Te at the As position in triclinic As1 In3 Se6 (space group P-1) was studied in ML-r2SCAN+rVV10 with HSE06 band edges (remark: further charges may be stable), where its (+1/0) defect level above the top of the valence band equals 0.98 eV.

Ti on N's site in BN (space group F-43m) was studied in ML-r2SCAN with HSE06 band edges (remark: further charges may be stable), where its (+1/0) defect level above the top of the valence band equals 2.71 eV.

Within ML-HSE06, antisite S on the Ag sublattice in rhombohedral silver thioantimonite (space group R3c) (remark: further charges may be stable) is found to have a (+1/0) defect level above the top of the valence band of 0.33 eV.

Antisite O on the Ba sublattice in rhombohedral Ba4 O12 Re1 Sc1 W1 (space group R3m) was studied in ML-r2SCAN with HSE06 band edges (remark: further charges may be stable), where its (+1/0) defect level above the top of the valence band equals 1.26 eV.